Estimates, from a fitted model

# ML-estimated Poisson's ratio; ML-estimated polycrystalline bulk modulus [GPa]; ML-estimated isotropic shear modulus [GPa]; ML-estimated Debye temperature θ_D [K]; ML-estimated T_m [K]
Na3InI6: 0.31 12.4 5.3 116 617
Fe5Y2: 0.29 98 45.9 342 1530
Zr3Si0.66Ge0.34C2: 0.21 166 119 571 2691
Hg2Ru: 0.34 96 34.9 181 1041
Ta7Fe5.9Ba0.1: 0.29 231 93 334 1973
Ti2Hf: 0.31 103 44.4 286 1864
Pd4AlLa: 0.33 130 47.1 288 1638
CdS0.05Se0.95: 0.36 54 15.8 183 1473